| formula | symmetry | functional | m_h* [mₑ] |
|---|---|---|---|
| N12H17OP | P2_1, no. 4 | ML-r2SCAN+rVV10 | 13 |